Estimates, from a fitted model

For each compound: ML-estimated forbidden gap [eV]; ML-estimated characteristic Debye temperature [K]
BaS₀.₈₅W₀.₁₅O₄ | 5.2, 290
S₀.₀₅Te₀.₉₅ | 0.42, 150
LiLaSiO₄ | 7.2, 513
BaTePtO6 | 2.6, 310
AgGa₀.₉₉Al₀.₀₁Te₂ (I-42d, tetragonal) | 1.3, 181
Cu2GeS2.1Te0.9 | 1.2, 275
Bi2Se2.3S0.7 | 0.43, 180
SnAg₂HgTe₄ | 0.33, 148